Surrogate-model predictions

Q: What does surrogate r2SCAN+rVV10 give for rhombohedral MoB2(01-12) covered by hexagonal NiAs(10-11)?
A: The W_sep is 3.29 J/m².

Task: estimate the surrogate r2SCAN+rVV10 result for Pm-3m TbHg(111) on Pm-3m ZrRu(110).
Answer: W_sep 2.96 J/m²

Q: What does surrogate r2SCAN+rVV10 give for tetragonal TiAl(101) covered by cubic Ca(110)?
A: The W_sep is 1.64 J/m².

Q: What does surrogate r2SCAN+rVV10 give for AlB2-type ThNi2(0001) covered by cubic VN(100)?
A: The W_sep is 2.88 J/m².

Q: What does surrogate r2SCAN+rVV10 give for cubic ThO2(110) covered by hexagonal MnSb(10-11) (remark: this method failed a lab check: work of separation)?
A: The W_sep is 1 J/m².

Task: estimate the surrogate r2SCAN+rVV10 result for the NiAl(110)/O-ended PdCoO2(0001) interface (remark: this method has passed no lab check, and failed one on pairs that react).
Answer: W_sep 3.74 J/m²

Task: estimate the surrogate r2SCAN+rVV10 result for CuAu-type NbIr(100) covered by face-centered cubic Rh(100).
Answer: W_sep 5.18 J/m²

Task: estimate the surrogate r2SCAN+rVV10 result for the Bi(0001)/Al-ended Ti2AlN(0001) interface (remark: this method has passed no lab check, and failed one on pairs that react).
Answer: W_sep 0.73 J/m²

Task: estimate the surrogate r2SCAN+rVV10 result for cubic LaPb3(110) covered by tetragonal ZrSiSe(001).
Answer: W_sep 0.83 J/m²

Task: estimate the surrogate r2SCAN+rVV10 result for cubic ScSe(100) covered by orthorhombic Y4C5(110).
Answer: W_sep 1.16 J/m²

Q: What does surrogate r2SCAN+rVV10 give for Fm-3m Pd(110) on Pmc21 ScAlN2(110) [wurtzite (10-10)] (remark: this method failed a lab check: work of separation)?
A: The W_sep is 2.68 J/m².

Task: estimate the surrogate r2SCAN+rVV10 result for orthorhombic SrGd2O4(001) covered by monoclinic HfTe3(001) (remark: this method failed a lab check: work of separation).
Answer: W_sep 0.53 J/m²